## Pm-3m TmTl(100) on Imma Zn2SnO4(101) [spinel (111)]
ML-r²SCAN+rVV10 with HSE06 band edges results
remark: this method failed a lab check; 4f levels left out
E_c − E_F at the interface: -0.41 eV

## hexagonal C (0001)/orthorhombic LaYO3 (110) stack
ML-r²SCAN+rVV10 with HSE06 band edges results
remark: this method failed a lab check
E_c − E_F at the interface: 5.05 eV

## fcc Cu (100)/rhombohedral Ga2O3 (01-12) stack
ML-r²SCAN+rVV10 with HSE06 band edges results
remark: this method failed a lab check
E_c − E_F at the interface: 1.20 eV

## pyrite-type CuS2 (100)/orthorhombic LaInO3 (001) stack
ML-r²SCAN+rVV10 with HSE06 band edges results
remark: this method failed a lab check
E_c − E_F at the interface: 2.48 eV

## B2 PrMg (111)/rock-salt LiH (100) stack
ML-r²SCAN+rVV10 with HSE06 band edges results
remark: this method failed a lab check; 4f levels left out
E_c − E_F at the interface: 0.85 eV

## Fm-3m Al(111) on Pm-3m SrTiO3(110)
ML-r²SCAN+rVV10 with HSE06 band edges results
remark: this method failed a lab check
E_c − E_F at the interface: 0.11 eV

## cubic SrTl (110)/cubic MgAl2O4 (100) stack
ML-r²SCAN+rVV10 with HSE06 band edges results
remark: this method failed a lab check
E_c − E_F at the interface: 2.54 eV

## cubic Fe4N (100)/zinc-blende AlSb (100) stack, fit 2
ML-r²SCAN+rVV10 with HSE06 band edges results
remark: this method failed a lab check
E_c − E_F at the interface: 1.14 eV

## P63/mmc C(0001) on P4/nmm LaCuOS(001), fit 2
ML-r²SCAN+rVV10 with HSE06 band edges results
remark: this method failed a lab check
E_c − E_F at the interface: 2.40 eV

## orthorhombic Ru5Si3 (010)/monoclinic BiVO4 (010) stack
ML-r²SCAN+rVV10 with HSE06 band edges results
remark: this method failed a lab check
E_c − E_F at the interface: 0.38 eV

## Pnma CoB(110) on Fm-3m SrO(100), fit 2
ML-r²SCAN+rVV10 with HSE06 band edges results
remark: this method failed a lab check
E_c − E_F at the interface: 2.08 eV

## Pm-3m MgAu(110) on Fm-3m SrS(100)
ML-r²SCAN+rVV10 with HSE06 band edges results
remark: this method failed a lab check
E_c − E_F at the interface: 0.90 eV